Surrogate-model predictions

Within ML-estimated hybrid DFT (HSE06), the C–vacancy complex (CW–VSe) in 2H-WSe2 (space group P6_3/mmc) (remark: shallow levels aren't counted) is found to have a (0/-) acceptor level below the conduction band of 0.95 eV.
The B–Si complex (BC–SiC) in cubic C (space group Fd-3m) was studied in ML-predicted hybrid DFT (HSE06) (remark: shallow levels aren't counted), where its donor ionization energy (+/0) equals 5.01 eV.
The Be–Sr complex (BeGa–SrGa) in hexagonal GaN was studied in estimated hybrid DFT (HSE06) (remark: shallow levels aren't counted), where its (0/-) acceptor level below the conduction band equals 2.34 eV.
The In–Na complex (InGa–NaGa) in monoclinic Ga2O3 was studied in surrogate hybrid DFT (HSE06) (remark: shallow levels aren't counted), where its (0/-) acceptor level below the conduction band equals 3 eV.
Within ML-predicted hybrid DFT (HSE06), B on Si's site next to Se on O's site in HfSiO4 (space group I41/amd) (remark: shallow levels aren't counted) is found to have a donor ionization energy (+/0) of 4.87 eV.
The Mg–Sr complex (MgGa–SrGa) in zinc-blende GaAs (space group F-43m) was studied in ML-predicted hybrid DFT (HSE06) (remark: shallow levels aren't counted), where its donor ionization energy (+/0) equals 1.35 eV.
Within surrogate hybrid DFT (HSE06), F on O's site next to interstitial Cu in bixbyite In2O3 (space group Ia-3) (remark: shallow levels aren't counted) is found to have a (3+/2+) triple donor level below the conduction band of 1.57 eV.
The Li–vacancy complex (LiSi–VSi) in orthorhombic Si2N2O (space group Cmc2_1) was studied in ML-estimated hybrid DFT (HSE06) (remark: shallow levels aren't counted), where its (3-/5-) transition level below the conduction band equals 2.52 eV.
The Ge–Be complex (Ge_Al–Be_i) in alpha-Al2O3 (space group R-3c) was studied in estimated hybrid DFT (HSE06) (remark: shallow levels aren't counted), where its (-/3-) transition level below the conduction band equals 0.46 eV.
Within ML-hybrid DFT (HSE06), the N–C complex (N_O–C_i) in monoclinic ZrO2 (space group P2_1/c) (remark: shallow levels aren't counted) is found to have a (3+/+) transition level below the conduction band of 2.08 eV.
The As–Zn complex (AsGe–ZnGe) in alpha-quartz GeO2 was studied in surrogate hybrid DFT (HSE06) (remark: shallow levels aren't counted), where its (0/-) acceptor level below the conduction band equals 3.6 eV.
Within ML-predicted hybrid DFT (HSE06), the Ta–C complex (Ta_Hf–C_i) in m-HfO2 (remark: shallow levels aren't counted) is found to have a (5+/3+) transition level below the conduction band of 3.16 eV.
Within ML-estimated hybrid DFT (HSE06), the S–S complex (SC–SC) in 4H-SiC (space group P6_3mc) (remark: shallow levels aren't counted) is found to have a donor ionization energy (+/0) of 0.32 eV.